# Estimates from a network trained on simulations (not simulated directly)

ML-r²SCAN run on Ta3Ag on an amorphous HfO2 substrate (remark: a learned potential made the glass; this method failed a lab check) finished: EWF = 3.74 eV
ML-r²SCAN run on crystalline AgZrN2 on amorphous Al2O3 (remark: a learned potential made the glass; this method failed a lab check) finished: EWF = 4.06 eV
ML-r²SCAN run on crystalline MoPd on an amorphous ZrO2 substrate, with 7 O/nm² at the interface (remark: a learned potential made the glass; this method failed a lab check) finished: EWF = 5.19 eV
ML-r²SCAN run on crystalline Pb3Lu on an amorphous ZrO2 substrate (remark: a learned potential made the glass; this method failed a lab check) finished: EWF = 3.64 eV
ML-r²SCAN run on Nb3Co on an amorphous SiO2 substrate (remark: a learned potential made the glass; this method failed a lab check) finished: EWF = 3.93 eV
ML-r²SCAN run on Nb3Ba on an amorphous ZrO2 substrate, with 7 O/nm² at the interface (remark: a learned potential made the glass; this method failed a lab check) finished: EWF = 3.51 eV
ML-r²SCAN run on AlPb on an amorphous ZrO2 substrate (remark: a learned potential made the glass; this method failed a lab check) finished: EWF = 3.73 eV
ML-r²SCAN run on crystalline Ta3Ni on amorphous ZrO2 with 7 O/nm² between them (remark: a learned potential made the glass; this method failed a lab check) finished: EWF = 3.88 eV
ML-r²SCAN run on Ni3Al on an amorphous HfO2 substrate (remark: a learned potential made the glass; this method failed a lab check) finished: EWF = 4.09 eV
ML-r²SCAN run on largely disordered Y on an amorphous ZrO2 substrate, with 7 O/nm² at the interface (remark: a learned potential made the glass; this method failed a lab check) finished: EWF = 3.47 eV
ML-r²SCAN run on Rh3Cu on amorphous ZrO2 (remark: a learned potential made the glass; this method failed a lab check) finished: EWF = 4.64 eV
ML-r²SCAN run on crystalline MoSc on amorphous ZrO2 (remark: a learned potential made the glass; this method failed a lab check) finished: EWF = 3.54 eV
ML-r²SCAN run on Au3Nb on amorphous ZrO2 (remark: a learned potential made the glass; this method failed a lab check) finished: EWF = 4.53 eV
ML-r²SCAN run on MgSc on an amorphous SiO2 substrate (remark: a learned potential made the glass; this method failed a lab check) finished: EWF = 3.34 eV
ML-r²SCAN run on CrOs on an amorphous HfO2 substrate (remark: a learned potential made the glass; this method failed a lab check) finished: EWF = 4.15 eV
ML-r²SCAN run on largely disordered AlY on an amorphous Al2O3 substrate (remark: a learned potential made the glass; this method failed a lab check) finished: EWF = 3.29 eV
ML-r²SCAN run on GaMn on an amorphous HfSiO4 substrate (remark: a learned potential made the glass; this method failed a lab check) finished: EWF = 4.33 eV
ML-r²SCAN run on crystalline Zr3Pb on an amorphous SiO2 substrate (remark: a learned potential made the glass; this method failed a lab check) finished: EWF = 3.81 eV
ML-r²SCAN run on crystalline Mo3Mg on amorphous HfSiO4 with 4.5 O/nm² between them (remark: a learned potential made the glass; this method failed a lab check) finished: EWF = 4.17 eV
ML-r²SCAN run on crystalline Nb3ZrN4 on an amorphous ZrO2 substrate, with 7 O/nm² at the interface (remark: a learned potential made the glass; this method failed a lab check) finished: EWF = 4.73 eV
ML-r²SCAN run on La3Cd on an amorphous SiO2 substrate (remark: a learned potential made the glass; this method failed a lab check) finished: EWF = 3.18 eV
ML-r²SCAN run on MgAl on amorphous Al2O3 (remark: a learned potential made the glass; this method failed a lab check) finished: EWF = 3.44 eV
ML-r²SCAN run on Ta3Lu on amorphous Al2O3 with 4.5 O/nm² between them (remark: a learned potential made the glass; this method failed a lab check) finished: EWF = 3.56 eV
ML-r²SCAN run on Cu3Ta on an amorphous HfO2 substrate (remark: a learned potential made the glass; this method failed a lab check) finished: EWF = 3.92 eV